Au9Ge2Sb (P4/mmm) | ML-r2SCAN | rigidity modulus 12.8 GPa
ruthenium(0001) (P6₃/mmc)/Ca₄Bi₂O(001) (I4/mmm) Schottky contact | ML-r2SCAN+rVV10 with HSE06 band edges (remark: this method failed a lab check) | Schottky barrier Φn 0.21 eV
boron phosphide (001)–LaZn₄ interface | ML-r2SCAN with HSE06 band edges (remark: this method failed a lab check) | Schottky barrier Φn 0.94 eV
Mg5In2Ge2Rh8 (P4/mmm) | ML-PBEsol | formation enthalpy -0.58 eV/atom
aluminum(100)/1L-BiOCl | ML-r2SCAN+rVV10 | unrelaxed work of adhesion 0.23 J/m²
Cu₃NiO₆ (Cmmm) | ML-r2SCAN | estimated band gap Eg 0.00 eV
Ti₄SnC₃(10-12) surface (P6₃/mmc) | ML-r2SCAN+rVV10 | workfunction 3.56 eV
Ba₃Y₂MoO₉ (P-3m1), neutral vacancy on the O sublattice, O-rich conditions | ML-r2SCAN | E_f 4.67 eV
AgPS₂ (P2₁) | ML-r2SCAN | formation enthalpy -0.19 eV/atom
ordered Cd₀.₇₅Hg₀.₂₅S(102) surface (I-42m), from the bulk band edges | ML-HSE06 | VBM depth below vacuum 6.54 eV
amorphous Ga0.6Zr0.4O1.24N0.31 on 3C-SiC | ML-r2SCAN with hybrid band edges (remark: a learned potential made the glass; this method failed a lab check) | electron barrier height 1.13 eV
Sn4ScTe7 (C2/m), (001) surface | ML-RPBE | E_ads(H) from RPBE 0.21 eV
MgTl₂NiTe₃Se (Cmm2) | ML-vdW-DF3-opt2 | estimated band gap Eg 0.00 eV
YIr2 on SiGe(110) | ML-r2SCAN with HSE06 band edges (remark: this method failed a lab check) | Schottky barrier Φn 0.65 eV
BaSrHgH₄Cl₂ (I4mm) | ML-r2SCAN | estimated band gap Eg 2.65 eV
La₄Y₂Zn₉Sn₃Ru₄Pt₈ (P-4m2) | ML-r2SCAN | rigidity modulus 43.2 GPa
β-Al₁.₂₅In₀.₂₅Ga₀.₅O₃/β-AlIn₀.₅Ga₀.₅O₃ heterojunction, (010) orientation, at the in-plane lattice constant of β-In₀.₂₅Ga₁.₇₅O₃ | an ML model of a dielectric-dependent hybrid + spin-orbit coupling (remark: this method failed a lab check) | ΔEv (β-Al₁.₂₅In₀.₂₅Ga₀.₅O₃ relative to β-AlIn₀.₅Ga₀.₅O₃) -0.06 eV
K₂SeSO₆F₂(100) surface (Pc), from the bulk band edges | ML-r2SCAN | VBM depth below vacuum 7.00 eV
Sc7Ge3P7N18 (C2/c) | ML-r2SCAN | r2SCAN-BTE orientationally averaged lattice thermal conductivity at 300 K in the isotopically pure limit 5.3 W/mK
CsTiBO₄ (F-43m) | ML-r2SCAN | optical dielectric constant 3.34
Cmcm InBr(010) on R-3c GaBO3(10-11) | ML-r2SCAN+rVV10 with HSE06 band edges | ΔEv (InBr relative to GaBO₃) 4.21 eV
germanium(100)–Fe₅Si₃ interface | ML-r2SCAN | interfacial energy 1.85 J/m²
ZrRu on c-BN(110) | ML-r2SCAN with HSE06 band edges (remark: this method failed a lab check) | Schottky barrier Φn 2.91 eV
Mg₈Zr₂InN₉ (Pmn2₁) | ML-r2SCAN | formation enthalpy -1.07 eV/atom